Formula	Symmetry	Functional	Result
Fm-3m Ar(111) on I-42d SiO2(101)	-	ML-r2SCAN+rVV10 with HSE06 band edges	VBM of Ar relative to SiO2 0.06 eV
Cl2 H14 N2 Si13 Zn1	Cmm2, no. 35	ML-r2SCAN+rVV10	effective mass of electrons 1.28 m0
Cr3 Cu1 Se5	Pna2_1, no. 33	ML-DFT (r2SCAN)	electrical resistivity at 300 K 115 μΩ cm
Cl1 K4 Li1 O6	C2, no. 5	ML-DFT (r2SCAN)	effective mass of electrons 0.79 m0